Estimated by a model fitted to DFT

Task: estimate the ML-HSE06 result for a Co_i interstitial beside Si substituting for In in bixbyite In2O3 (Ia-3) (remark: shallow levels aren't counted).
Answer: ε(+4/+3) referenced to the valence band edge 0.62 eV

Q: What does surrogate HSE06 give for an Al_Si substitution paired with a lutetium atom occupying a carbon site in 4H-SiC (P63mc) (remark: shallow levels aren't counted)?
A: The -1/-2 charge-state transition energy above the VBM is 2.96 eV.

Q: What does estimated HSE06 give for substitutional Se on the O sublattice diffusing with a O vacancy in the 0 charge state in ZrO2 (P42/nmc) (tetragonal)?
A: The rate-limiting migration barrier is 2.84 eV.

Task: estimate the ML-HSE06 result for an interstitial Fe atom and the V_O defect side by side in monoclinic HfO2 (P21/c) (remark: shallow levels aren't counted).
Answer: distance of the +2/+1 level below the conduction band 2.05 eV

Q: What does ML-HSE06 give for the first-neighbour pair formed by the Ga-on-Zn substitution and an interstitial Cu atom in zinc-blende ZnS?
A: The energy lowering upon pairing, Ga_Zn(+1) + Cu_i(+1) → Ga_Zn–Cu_i(+2) is -0.32 eV.

Q: What does surrogate HSE06 give for substitutional La on the Hf site and C on the Hf sublattice on neighbouring sites in HfZrO4 (Pc) (an ordered alloy)?
A: The pair binding energy (C_Hf(+2) + La_Hf(0) → C_Hf–La_Hf(+2)) is 1.26 eV.

Task: estimate the ML-HSE06 result for Ag on Al's site next to Ge on Al's site in wurtzite AlN.
Answer: defect-pair binding energy for Ag_Al(-2) + Ge_Al(+1) → Ag_Al–Ge_Al(-1) 1.11 eV

Task: estimate the ML-estimated HSE06 result for Cd occupying one Ga site adjacent to interstitial Cu in wurtzite GaN.
Answer: energy gain upon Cd_Ga(-1) + Cu_i(+1) → Cd_Ga–Cu_i(0) 0.81 eV

Task: estimate the surrogate HSE06 result for In on the Ge site next to a Cr interstitial in quartz-type GeO2.
Answer: pair binding energy at total charge -1 0.59 eV

Q: What does surrogate HSE06 give for As on Ga's site next to Sb on Ga's site in zinc-blende GaAs (remark: shallow levels aren't counted)?
A: The transition level above valence band (+1/0) is 1.33 eV.

Task: estimate the surrogate HSE06 result for Te at a site normally held by As as a nearest neighbour of the Ti-on-Al substitution in zinc-blende AlAs (F-43m).
Answer: charge-neutral pair binding energy 0.96 eV

Q: What does ML-estimated HSE06 give for the In_W-Mo_W complex in 2H-WSe2?
A: The binding energy (positive if they attract) (In_W(-1) + Mo_W(0) → In_W–Mo_W(-1)) is -0.13 eV.